Surrogate-model predictions:

Mg3Be3P4 in No. 8
functional: ML-r2SCAN meta-GGA
calculated density: 2.31 g/cm3